Wherever a method is named below, the value is a machine-learned estimate of what it would give, not a calculation or measurement. Some random noise has been added.

The surrogate r2SCAN result for the interface segregation energy (lowest-energy interface site minus semiconductor bulk site) of Ga substituting for Si located at the Si(001)/Hf3Si2 (U3Si2 type) boundary (remark: an idealized interface) is -1.30 eV.
With exchange and correlation described by surrogate r2SCAN, the best-site segregation energy for the Bi-on-Si substitution at the plane of contact between Cd and Si(111) (remark: an idealized interface) is -1.7 eV.
Within the surrogate r2SCAN approximation, the bulk-to-interface segregation energy for the Al interstitial at the Si(111) face beneath a layer of Mg2La (relaxed from COD 2206344) (remark: an idealized interface) takes the value about -2.7 eV.
The surrogate r2SCAN value of the energy of segregation (dopant at the optimal interface site minus dopant in the semiconductor) for substitutional Zn on the Si site in the interfacial region of Hf2Pd/Si(001) (remark: an idealized interface) is about -1.8 eV.
The interface segregation energy (referenced to the dopant inside the semiconductor, negative if the best interface site attracts it) for the Nb interstitial at the Si(110) face beneath a layer of IrSn2 (remark: an idealized interface), according to surrogate r2SCAN, is about -1.8 eV.
For the dopant segregation energy of substitutional Ga on the Si site at the interface that SiGe(001) forms with Pt (remark: an idealized interface), surrogate r2SCAN yields -0.5 eV.
We report the surrogate r2SCAN dopant segregation energy (positive if the dopant prefers the semiconductor interior to every interface site) for a single Li interstitial at the boundary between Si(001) and a film of Ti2Pd3 (remark: an idealized interface) as -0.6 eV.
